{"formula": "Co₅₃W₃B₄₄ glass", "xc": "ML-r2SCAN meta-GGA", "remark": "a learned potential made the glass", "dens. [g cm⁻³]": 8.17}